Predictions of a model fitted to DFT for possibly hypothetical materials (not simulated directly):

We ran ML-r2SCAN on Sc2Pd2IrIn6 [P21/m] and found that its bulk over shear modulus is 2.86.